Estimates from a network trained on simulations for known or invented materials

With ML-DFT-r2SCAN, we obtain for Ta5NbPt2 (space group P-4m2) an estimated band gap of 0.0 eV.
With ML-r2SCAN+rVV10, we obtain for melt-quenched amorphous Si₀.₆₈Hf₀.₃₂O₂ (remark: a learned potential made the glass) a mass per unit volume of 4.2 g/cc.
With ML-DFT-HSE06, we obtain for the cobalt self-interstitial in Rb₄Co₂W₂N₇ (space group No. 2) (remark: further charges may be stable) a (1+/0) level relative to the valence band maximum of 1.3 eV.
Calculations on Sc₈Ge₅ (space group No. 166) with ML-DFT-r2SCAN yield a bulk elastic modulus of 81 GPa.
With ML-r2SCAN+rVV10, we obtain for In₂O₃ (100) covered by Sn (100) (remark: this method failed a lab check) an ideal work of separation (W_sep) of 1.5 J/m^2.
With ML-r2SCAN+rVV10, we obtain for CsInCl4 (space group I41/a) an effective hole mass of 10 m_0.
With ML-r2SCAN+rVV10, we obtain for F-43m ZnS(110) on P-6m2 InSe(0001) (remark: this method failed a lab check) an ideal work of separation (W_sep) of 0.2 J/m^2.
With ML-DFT-r2SCAN, we obtain for the P_Ge–Ge_P double antisite in germanium diphosphide (GeP₂) (space group No. 205) (charge: 0) a defect formation energy E_form of a closely spaced antisite pair of 1.0 eV.
Calculations on Zr₃GeN (space group No. 63) with ML-DFT-HSE06 yield an estimated band gap of 0.0 eV.
Calculations on single-layer PtS₂ supported on Pt₃Sn (111) with ML-r2SCAN+rVV10 yield an unrelaxed separation energy per unit area of 1.2 J/m^2.
Calculations on Sc₃As₂S (space group No. 71) with ML-DFT-r2SCAN yield a room-temperature resistivity of 17 uOhm cm.
With ML-DFT-HSE06, we obtain for K₆ZnFe₂H₁₄ (space group No. 33) an optical permittivity ε_opt of 2.9.